ML-r2SCAN+U predicts that Ho3NbO7 (P21/c) has an effective hole mass of 3.0 m0. ML-r2SCAN+rVV10 predicts that AlGaSe4Zn (I-4) has an effective hole mass of 0.9 m0. ML-r2SCAN meta-GGA predicts that Nb2O7Zr (P21) has an effective hole mass of 5 m0. ML-r2SCAN meta-GGA predicts that neodymium orthotantalate (P21/c) has an effective hole mass of 3 m0. ML-r2SCAN meta-GGA predicts that SrAgYF6 (P63/mmc) has an effective hole mass of 15 m0. ML-r2SCAN+rVV10 gives AuCl6Tl (P-1) an effective hole mass of 3 m0. ML-r2SCAN+rVV10 predicts that AlS3Y (P21/m) has an effective hole mass of 1.2 m0. ML-r2SCAN+U predicts that Mg2MnO6Ta (C2/m) has an effective hole mass of 3 m0. ML-r2SCAN meta-GGA predicts that Al2O7Te2 (C2/m) has an effective hole mass of 1.7 m0. ML-r2SCAN meta-GGA gives Ba4NiO6 (Cm) an effective hole mass of 4 m0. ML-r2SCAN meta-GGA predicts that AcO4RbTi (P21/m) has an effective hole mass of 5 m0. ML-r2SCAN+rVV10 gives NaB2NpCl8 (P-1) an effective hole mass of 43 m0.